Machine-learning estimates, not calculations

Compound	Functional	Remark	Interfacial work of separation [J/m2]
hexagonal NiSb(10-10) on a rosiaite-type PbSb2O6(10-11) substrate	estimated r2SCAN+rVV10	this method failed a lab check: work of separation	0.73
P63/mmc Re(0001) on P42/mnm MoO2(101)	estimated r2SCAN+rVV10	-	3.19